Estimates from a network trained on simulations for materials that may not exist.

crystal, symmetry, theory, result
NaCr2N3, Cmc21, ML-r2SCAN, spin polarisation of current 95 %
BaFeNi, Pnma, ML-r2SCAN, wavelength (dip in reflectance) 518 nm
Sc4Ge3Ag, P4/mmm, ML-r2SCAN, density 5.44 g/cm³
Ni2AuSbAl4, P2/m, ML-r2SCAN+rVV10, reflectance (633 nm) 52.6 %
SrY2Se4, Pnma, ML-r2SCAN+rVV10, volume 27.3 Å³/atom
Sr2SeO, P4/mmm, ML-r2SCAN+rVV10, electron mass (in the ab plane) 0.39 m_e
AgMoCrO4, Imma, ML-r2SCAN+U, Debye temperature of the mean phonon frequency 669 K
Ba3As2O, Pbam, ML-r2SCAN + SOC, conduction spin splitting coefficient α 0.0000 eV Å
Cs4CdAs14, P21/c, ML-r2SCAN+rVV10, cohesive energy 2.88 eV/atom
Sr8ZnMn3Ge8O4S24, I-4, ML-r2SCAN, electron density of states mass 1.24 m_e
NiIr3Zn4, P4/mmm, ML-r2SCAN, permittivity at 633 nm (ε2) 14.8
K2CdGeSe4, I-42m, ML-r2SCAN+rVV10 shifted to the HSE06 gap, efficiency of an ideal solar cell 0.5 μm thick by direct absorption 3.7 %
Na2BeB2O5, P21, ML-r2SCANh, volume 10.25 Å³/atom
K2O, P63/mmc, ML-r2SCAN+rVV10 shifted to the HSE06 gap, refractive index at 589 nm (across c) 1.83
Bi2SeS5, I41/a, ML-r2SCAN+rVV10 shifted to the HSE06 gap, refractive index at long wavelengths 3.33
HfGaFeAl, Ama2, ML-r2SCAN, spin polarisation of current 20 %